Q: What does ML-r2SCAN with HSE06 band edges give for a Zn-on-Be substitution in antifluorite beryllium carbide (remark: further charges may be stable)?
A: The charge-state transition level (+1/0) referenced to the VBM is 0.0 eV.